In0.5625Al0.4375As/MgS0.1875Se0.8125 on In0.625Al0.375As(001)
functional: ML-HSE06+SOC
remark: this method failed a lab check
electron barrier from the first layer into the second: 0.58 eV

In₀.₈₇₅Al₀.₀₆₂₅Ga₀.₀₆₂₅P/GaAsP (12.5% P) interface, coherently strained to (001)-oriented InP
functional: ML-HSE06+SOC
remark: this method failed a lab check
electron barrier from the first layer into the second: -0.11 eV

In₀.₆₈₇₅Al₀.₀₆₂₅Ga₀.₂₅As/CdSTe (31.25% Te) interface, coherently strained to (001)-oriented MgSe
functional: ML-HSE06+SOC
remark: this method failed a lab check
electron barrier from the first layer into the second: 0.14 eV

GaP/In₀.₃₇₅Al₀.₆₂₅As₀.₄₃₇₅P₀.₅₆₂₅ interface, coherently strained to (001)-oriented Ge
functional: ML-HSE06+SOC
remark: this method failed a lab check
electron barrier from the first layer into the second: 0.21 eV

GaP/Al₀.₆₈₇₅Ga₀.₃₁₂₅As₀.₄₃₇₅P₀.₅₆₂₅ interface, coherently strained to (001)-oriented Ge
functional: ML-HSE06+SOC
remark: this method failed a lab check
electron barrier from the first layer into the second: 0.01 eV

InGaAs (43.75% In)/In₀.₂₅Ga₀.₇₅As₀.₃₁₂₅P₀.₆₈₇₅ interface, coherently strained to (001)-oriented GaAs
functional: ML-HSE06+SOC
remark: this method failed a lab check
electron barrier from the first layer into the second: 0.49 eV

InGaP (93.75% In)/Al₀.₆₂₅Ga₀.₃₇₅As₀.₁₂₅Sb₀.₈₇₅ interface, coherently strained to (001)-oriented GaAs
functional: ML-HSE06+SOC
remark: this method failed a lab check
electron barrier from the first layer into the second: 0.25 eV

GaAsP (56.25% P)/AlAs interface, coherently strained to (001)-oriented GaAs₀.₄₃₇₅P₀.₅₆₂₅
functional: ML-HSE06+SOC
remark: this method failed a lab check
electron barrier from the first layer into the second: -0.48 eV

AlAsP (18.75% P)/Al₀.₃₁₂₅Ga₀.₆₈₇₅As₀.₈₇₅Sb₀.₁₂₅ interface, coherently strained to (001)-oriented GaAs
functional: ML-HSE06+SOC
remark: this method failed a lab check
electron barrier from the first layer into the second: 0.25 eV

CdS0.3125Se0.6875/ZnS0.1875Te0.8125 on InP(001)
functional: ML-HSE06+SOC
remark: this method failed a lab check
electron barrier from the first layer into the second: 1.21 eV

Al0.625Ga0.375As/GaAs0.75Sb0.25 on GaAs(110)
functional: ML-HSE06+SOC
remark: this method failed a lab check
electron barrier from the first layer into the second: -0.21 eV

AlAsP (12.5% P)/AlGaSb (62.5% Al) interface, coherently strained to (001)-oriented In₀.₈₇₅Ga₀.₁₂₅As
functional: ML-HSE06+SOC
remark: this method failed a lab check
electron barrier from the first layer into the second: 0.63 eV

CdSTe (31.25% Te)/Al₀.₇₅Ga₀.₂₅As₀.₀₆₂₅Sb₀.₉₃₇₅ interface, coherently strained to (110)-oriented GaP₀.₁₂₅Sb₀.₈₇₅
functional: ML-HSE06+SOC
remark: this method failed a lab check
electron barrier from the first layer into the second: 1.02 eV

ZnCdSe (37.5% Zn)/ZnMgSe (50% Zn) interface, coherently strained to (001)-oriented Zn₀.₅Mg₀.₅Se
functional: ML-HSE06+SOC
remark: this method failed a lab check
electron barrier from the first layer into the second: 0.78 eV

In0.25Ga0.75As0.0625Sb0.9375/In0.375Al0.625As0.125P0.875 on GaSb(001)
functional: ML-HSE06+SOC
remark: this method failed a lab check
electron barrier from the first layer into the second: -0.02 eV

Al0.4375Ga0.5625As/AlAs on InP(001)
functional: ML-HSE06+SOC
remark: this method failed a lab check
electron barrier from the first layer into the second: -0.05 eV

InAs/InGaP (43.75% In) interface, coherently strained to (001)-oriented MgS₀.₉₃₇₅Te₀.₀₆₂₅
functional: ML-HSE06+SOC
remark: this method failed a lab check
electron barrier from the first layer into the second: 0.80 eV

AlGaAs (87.5% Al)/Al₀.₆₈₇₅Ga₀.₃₁₂₅As₀.₆₈₇₅Sb₀.₃₁₂₅ interface, coherently strained to (001)-oriented AlAs₀.₄₃₇₅P₀.₅₆₂₅
functional: ML-HSE06+SOC
remark: this method failed a lab check
electron barrier from the first layer into the second: -0.02 eV

Si₀.₇₁₈₇₅Ge₀.₂₁₈₇₅Sn₀.₀₆₂₅/Si interface, coherently strained to (001)-oriented Si
functional: ML-HSE06+SOC
remark: this method failed a lab check
electron barrier from the first layer into the second: -0.05 eV

In₀.₅Al₀.₁₂₅Ga₀.₃₇₅As/In₀.₆₂₅Al₀.₃₇₅As₀.₇₅P₀.₂₅ interface, coherently strained to (001)-oriented InP
functional: ML-HSE06+SOC
remark: this method failed a lab check
electron barrier from the first layer into the second: 0.33 eV

SiGe (50% Ge)/SiGe (96.875% Ge) interface, coherently strained to (001)-oriented GaAs
functional: ML-HSE06+SOC
remark: this method failed a lab check
electron barrier from the first layer into the second: 0.28 eV

HgCdSe (62.5% Hg)/Zn₀.₅Cd₀.₁₈₇₅Mg₀.₃₁₂₅Te interface, coherently strained to (001)-oriented InP
functional: ML-HSE06+SOC
remark: this method failed a lab check
electron barrier from the first layer into the second: 1.72 eV

In₀.₉₃₇₅Al₀.₀₆₂₅As₀.₈₇₅Sb₀.₁₂₅/InGaP (93.75% In) interface, coherently strained to (001)-oriented InP
functional: ML-HSE06+SOC
remark: this method failed a lab check
electron barrier from the first layer into the second: 0.38 eV

GaAsP (37.5% P)/InGaAs (87.5% In) interface, coherently strained to (001)-oriented GaP
functional: ML-HSE06+SOC
remark: this method failed a lab check
electron barrier from the first layer into the second: -0.88 eV